Task: estimate the ML-r²SCAN result for La6TeSe2S6 (I4/mmm).
Answer: high-frequency relative permittivity 6.75

Task: estimate the ML-r2SCAN+U and HSE06 result for Cs2 Ge1 O4 (Pnma, orthorhombic).
Answer: high-frequency relative permittivity 2.60

Task: estimate the ML-r²SCAN result for Ag1 F2 K1 O8 Sn2 Te2 (P-1, triclinic).
Answer: high-frequency relative permittivity 3.57

Task: estimate the ML-r2SCAN and HSE06 result for Ag1 Cs1 F7 N1 O1 (R-3m, rhombohedral).
Answer: high-frequency relative permittivity 2.56